Estimates for ideal, clean interfaces

With surrogate r²SCAN+rVV10, we obtain for orthorhombic BaAg2(121) on CsCl-type HoHg(110) a work of separation of 1.53 J/m². With surrogate r²SCAN+rVV10, we obtain for cubic Co2MnSi(110) on orthorhombic BaTiO3(100) (remark: this method failed a lab check: work of separation) a work of separation of 1.42 J/m².